Estimated by a model fitted to DFT

Within ML-r2SCAN+rVV10, a film of cubic La2Hf2O7(110) on rhombohedral KLaO2(10-14) is found to have an ideal work of separation (W_sep) of 1.02 J/m^2. P63/mmc NiSb(0001) on P6/mmm YSi2(10-10) was studied in ML-r2SCAN+rVV10, where its ideal work of separation (W_sep) equals 3.05 J/m^2. Pm-3m Ti3AlC(111) on Fm-3m Ag(111) was studied in ML-r2SCAN+rVV10, where its ideal work of separation (W_sep) equals 3.08 J/m^2. a film of cubic TbMg(110) on cubic HfRu(110) was studied in ML-r2SCAN+rVV10, where its ideal work of separation (W_sep) equals 2.97 J/m^2. a film of hexagonal TiB2(0001) on orthorhombic AlInN2(100) [wurtzite (11-20)] was studied in ML-r2SCAN+rVV10 (remark: this method failed a lab check: work of separation), where its ideal work of separation (W_sep) equals 4.11 J/m^2. Within ML-r2SCAN+rVV10, a film of tetragonal Bi2MgO6(100) on tetragonal BaHI(001) is found to have an ideal work of separation (W_sep) of 0.61 J/m^2. a film of tetragonal AgAlS2(101) on tetragonal LaSF(001) was studied in ML-r2SCAN+rVV10, where its ideal work of separation (W_sep) equals 0.56 J/m^2. a film of hexagonal Hf(10-11) on orthorhombic TaB(010) was studied in ML-r2SCAN+rVV10, where its ideal work of separation (W_sep) equals 5.14 J/m^2.